Neither calculated nor measured, every value below is a machine-learned model's estimate of what the named method would find. Some random noise has been added.

Question: For Pb(111) on Si-ended caesium chloride-type RuSi(111) with an amount of Mg equivalent to 1 ML where the two meet (remark: not checked against measurements), what is the relaxed separation work (lower of the values for leaving the impurity on the film or on the substrate) in ML-estimated r2SCAN? Answer: 1.01 J/m2.
According to ML-estimated r2SCAN, the relaxed film-substrate work of separation for the Sn(100)/Al-ended 211 MAX-type V2AlC(0001) stack with a sheet density of 2.6e14 O atoms per cm² between the layers (remark: not checked against measurements) equals 0.9 J/m².
Here the separation energy per unit area (after relaxation, impurity kept on the side that minimizes the energy) for Fe(110) deposited over a sheet density of 4.4e14 O atoms per cm² on O-ended delafossite-type PdCoO2(0001) (remark: this method has passed no lab check, and failed one on pairs that react) is given by ML-estimated r2SCAN+rVV10 as 2.6 J/m².
The ML-estimated r2SCAN relaxed adhesion energy (work per area to split the interface, minimized over which surface keeps the impurity) for the NiAl(110)-on-tungsten carbide-type MoC(10-10) interface carrying a sheet density of 1.4e15 C atoms per cm² (remark: not checked against measurements) is about 1.90 J/m².
Estimated film-substrate work of separation (including relaxation, with the impurity remaining on the surface where it is more stable) for an overlayer of Au(111) on Mo-ended CuAl2-type Mo2B(001) with 9.8 atoms of N per square nanometre at the buried interface (remark: this method has passed no lab check, and failed one on pairs that react) (ML-estimated r2SCAN+rVV10): 1.1 J/m2.
The ML-estimated r2SCAN+rVV10 result for the relaxed work of separation of TiAl(101) in contact with anti-rutile-type Ti2N(101) across an interface containing Cr at a dose of 8.8e14 cm^-2 (remark: this method has passed no lab check, and failed one on pairs that react) is 4.5 J/m².
